Estimates for ideal, clean interfaces

surrogate r2SCAN+rVV10 gives hexagonal Zr(0001)/orthorhombic BaAg2(011) a work of separation W_sep of 1.8 J/m^2.
surrogate r2SCAN+rVV10 predicts that I41md NbAs(101) on P212121 Rb2S5(001) (remark: this method failed a lab check: work of separation) has a work of separation W_sep of 1.93 J/m^2.
surrogate r2SCAN+rVV10 predicts that tetragonal MoO2(001)/tetragonal MnF2(100) (remark: this method failed a lab check: work of separation) has a work of separation W_sep of 1.38 J/m^2.
surrogate r2SCAN+rVV10 gives trigonal Ta2C(01-11)/orthorhombic GdScO3(001) (remark: this method failed a lab check: work of separation) a work of separation W_sep of 2.22 J/m^2.
surrogate r2SCAN+rVV10 gives Ni(111)/BaO-ended BaZrO3(001) (cubic perovskite structure) (remark: this method failed a lab check: a work of adhesion's change between two substrates) a work of separation W_sep of 1.04 J/m^2.
surrogate r2SCAN+rVV10 predicts that tetragonal RuO2(110)/cubic YRh2(111) has a work of separation W_sep of 3.7 J/m^2.
surrogate r2SCAN+rVV10 gives P63/mmc V2AlC(0001) on P-62m CaAgAs(10-10) (remark: this method failed a lab check: work of separation) a work of separation W_sep of 3.19 J/m^2.
surrogate r2SCAN+rVV10 predicts that cubic VIr3(100)/tetragonal BaNb7O9(001) has a work of separation W_sep of 2.07 J/m^2.
surrogate r2SCAN+rVV10 gives hexagonal Ti(10-10)/rhombohedral KDyS2(10-11) (remark: this method failed a lab check: work of separation) a work of separation W_sep of 1.52 J/m^2.
surrogate r2SCAN+rVV10 gives tetragonal WSi2(110)/rhombohedral KTbS2(0001) (remark: this method failed a lab check: work of separation) a work of separation W_sep of 0.34 J/m^2.
surrogate r2SCAN+rVV10 predicts that cubic TiRu(100)/hexagonal LaZn5(11-21) has a work of separation W_sep of 3.82 J/m^2.
surrogate r2SCAN+rVV10 predicts that cubic GaP(110)/rhombohedral LaAlO3(01-12) has a work of separation W_sep of 0.83 J/m^2.